formula  space group  case  functional  remark  result
silicon phosphorus oxynitride glass (P/(Si+P) = 0.02, N/(N+O) = 0.5)  -  -  ML-r²SCAN+rVV10  a learned potential made the glass  mass per unit volume 2.73 g/cc
Pt2SiO6  P42/mnm, #136  -  ML-r²SCAN, quasi-harmonic to first order  -  direction-averaged linear expansion coefficient αL(300 K) computed with the r2SCAN functional 3.7 ppm/K
glassy Fe0.78Ta0.12P0.06B0.04  -  -  ML-r2SCAN  a learned potential made the glass; the modulus is about 15% above a fully relaxed glass's  E-modulus 150 GPa
Be15Hg5Se16S4  P4332  -  ML-r2SCAN  -  r2SCAN high-frequency relative permittivity 6.42
Co(0001) on Sn-ended CaSnO3(010) (orthorhombic perovskite structure)  -  -  ML-r²SCAN+rVV10 with HSE06 band edges  -  Schottky barrier Φn 1.36 eV
ZrGe2O6  C2/c, #15  (110)-oriented surface  ML-r2SCAN  -  Ead of H using r²SCAN 0.78 eV
AlxGa1−xSb (x = 0.375)–AlxGa1−xAs (x = 0.4375) heterointerface grown on GaAs(001)  -  -  ML-HSE06 + SOC  this method failed a lab check  conduction band offset (Al0.4375Ga0.5625As relative to Al0.375Ga0.625Sb) 0.26 eV
RuAl(100)/ZnAs(001) interface, coincidence cell 2  -  -  ML-r²SCAN+rVV10 with HSE06 band edges  this method failed a lab check  Schottky barrier Φn 0.66 eV
Cmcm TaB(001) on Fm-3m SrF2(111)  -  -  ML-r²SCAN+rVV10 with HSE06 band edges  this method failed a lab check  Schottky barrier Φn 2.10 eV
lead germanide (PbGe53)  F-43m, #216  -  ML-r2SCAN  -  effective mass of holes 0.312 m0
MnZn15CrAg2Ru3  P2/m, #10  -  ML-r2SCAN  -  modulus of rigidity (G) 51 GPa
β-AlxIn1−xGaO3 (x = 0.75)–β-(AlxGa1−x)2O3 (x = 0.625) heterointerface grown on β-Al1.25In0.25Ga0.5O3(−201)  -  -  an ML model of a dielectric-dependent hybrid + SOC  this method failed a lab check  conduction band offset (β-Al1.25Ga0.75O3 relative to β-Al0.75In0.25GaO3) 0.54 eV
Sr-Ba-Mg-Ga compound SrBa2Mg2Ga2  R-3m, #166  -  ML-r2SCAN  -  bulk elastic modulus 21.3 GPa
cesium silver scandium iodide (Cs2AgScI6)  P-3m1, #164  -  ML-HSE06  -  electronic dielectric constant 3.87
germanium yttrium oxynitride glass (Y/(Ge+Y) = 0.3, N/(N+O) = 0.34)  -  -  an ML model of a learned potential  -  density (d) 4.47 g/cc
Ti0.3B0.27Hf0.23Y0.2O1.77 glass  -  -  ML-r2SCAN  a learned potential made the glass  static dielectric constant 16.7